According to ML-DFT (r2SCAN), the (10-10) surface plane of Zn3AgB2Rh4 [P-6] has a workfunction of 4.52 eV.
According to ML-DFT (r2SCAN), ZrSi on AlP(001) has an interfacial energy per unit area (γ_int) of 0.86 J/m2.
At the ML-DFT (r2SCAN) level, the (111) surface of Hg2P [Fm-3m] shows a workfunction of 4.47 eV.
At the ML-DFT (r2SCAN) level, melt-quenched amorphous Co87Zr7Si6 (remark: a learned potential made the glass) shows a ΔE_form of 0.00 eV atom⁻¹.
At the ML-DFT (r2SCAN) level, BaLa4Si3O13 [P-3] shows a r2SCAN electronic dielectric constant of 3.65.
According to ML-DFT (r2SCAN), Ag5BiS4 [Immm] has an electron effective mass m* of 0.271 m_0.
At the ML-DFT (r2SCAN) level, one aluminum and one carbon atom with their lattice sites swapped in Ta3CuAl2C [Fd-3m] (charge: 0) shows a ΔE for site exchange of a nearby atom pair of 4.77 eV.
At the ML-DFT (PBEsol) level, the (001) surface plane of MoTi5C3 [C2/m] shows a workfunction of 3.93 eV.